Predictions of a model fitted to DFT for possibly hypothetical materials (not simulated directly):

At the ML-r2SCAN+rVV10 level, AgGaS₂ (110) (I4̄2d)/ZrO₂ (111) (Fm3̄m), fit 2 (remark: this method failed a lab check) shows a work of separation of 0.72 J/m².